Estimated by a model fitted to DFT

With surrogate r2SCAN+rVV10, we obtain for Cu2SnTe3(010) on a LuRh2(110) substrate a W_sep of 1.96 J m⁻².

Calculations on NaCl(110) on a KF(100) substrate with surrogate r2SCAN+rVV10 yield a W_sep of 0.35 J m⁻².

Calculations on Ru(10-10) on a FeRh(100) substrate with surrogate r2SCAN+rVV10 yield a W_sep of 4.74 J m⁻².

Calculations on InTe(111) on a NiF2(110) substrate with surrogate r2SCAN+rVV10 (remark: this method failed a lab check: work of separation) yield a W_sep of 0.45 J m⁻².

Calculations on NbP(101) on a PtAl(111) substrate with surrogate r2SCAN+rVV10 yield a W_sep of 3.41 J m⁻².

Calculations on AgMg(110)/fluorite-structured CaF2(111) with surrogate r2SCAN+rVV10 (remark: this method failed a lab check: a work of adhesion's change between two substrates) yield a W_sep of 0.56 J m⁻².

Calculations on WSi2(001) on a PtS(110) substrate with surrogate r2SCAN+rVV10 (remark: this method failed a lab check: work of separation) yield a W_sep of 2.88 J m⁻².

Calculations on RuAl(110)/δ-MoN-structured MoN(10−11) with surrogate r2SCAN+rVV10 (remark: this method has passed no lab check, and failed one on pairs that react) yield a W_sep of 3.77 J m⁻².

Calculations on Hf5Te4(100) on a CdF2(110) substrate with surrogate r2SCAN+rVV10 (remark: this method failed a lab check: work of separation) yield a W_sep of 1.05 J m⁻².

Calculations on Ag(111) on a TaAs2(20-1) substrate with surrogate r2SCAN+rVV10 yield a W_sep of 1.78 J m⁻².

Calculations on ZrN(100) on a TiIr3(110) substrate with surrogate r2SCAN+rVV10 yield a W_sep of 3.42 J m⁻².

Calculations on Fe3Si(111) on an InN(10-10) substrate with surrogate r2SCAN+rVV10 (remark: this method failed a lab check: work of separation) yield a W_sep of 3.41 J m⁻².